Estimates, from a fitted model

# ML-estimated hardness [GPa]; ML-estimated total thermal conductivity [W/(m K)]; ML-estimated highest phonon frequency [meV]
Sn2B7H9C2 is 2.6 3.3 380
NbHo3S7 is 4.2 0.8 52
Sr4SiAs4 is 3.7 1.3 47
Hf0.0113Si2.14Sn0.2137Sb1.996Te4.639 is 1.2 0.8 40
Hf0.8Ti0.2B2 is 22 90 110
Cr4ScC4 is 15 10 98
Li13Ni4 is 0.60 58 52
MgCaPHO5 is 5.5 2.5 280
Zr0.95Hf0.05C0.94 is 25 30 65
RhDyC is 6.3 11 100
Si2F is 6.8 11 68
MnB6 is 30 29 130
Ti2Al0.87Sn0.13C is 5.3 34 80
Pd0.96Rh0.04 is 0.76 59 27
NbTiLa is 2.2 6.9 29
Ga13O2 is 3.7 3.4 56
Mo2Ni is 8 21 40
YMg2Bi2 is 2.3 3.6 30
SrPt3 is 3.5 28 24
Bi2In3CuTe2 is 1.2 1.0 21
TbNiMnFeCr (space group Fm-3m) is 4.7 3.3 36
Sr0.2Ca0.8Al2Ge2 (space group P-3m1) is 4.5 4.5 44
ScRh3B0.08C0.92 is 4.9 4.3 75
RhFeCr (space group Fm-3m) is 3.2 19 33
CdGa4Se7 is 3.0 1.5 35
Bi2.92Pb0.02Te0.909Zn0.101Se1.73S0.32 (space group P-3m1) is 0.9 0.44 25
BZr is 20 41 81
Gd2.99Nd0.01Sc1.994Fe0.006Ga3O12 is 12 3.9 91
Pb9Ru8Ho26 is 3.5 3.3 25
MnMgH2O4 is 6.7 3.6 250
Nd3Al5S12 is 4.0 1.6 60
TmIr3C is 7.1 10 65